Estimates, from a fitted model

The ML-estimated thermal conductivity of SrH4SeO6 has a value of 0.0094 W/(cm K). The ML-estimated thermal conductivity of Mg0.97Zn0.03SiN2Yb0.02O0.03 has a value of 0.061 W/(cm K). The ML-estimated band gap of CuSbPbSe2.46S0.54 has a value of 1.36 eV. The ML-estimated modulus of rigidity of AgEr3I10 has a value of 8.1 GPa. The ML-estimated lattice contribution to the thermal conductivity of RbEr2O3Se5 (Cmcm, orthorhombic) has a value of 1.43 W/(m K). The ML-estimated band gap of NaBi(SO4)2 has a value of 3.89 eV. The ML-estimated direct band-gap energy of LiBr0.09Cl0.91 has a value of 8.1 eV. The ML-estimated band gap of Sn2SbO1.88Se0.12I3 has a value of 1.70 eV.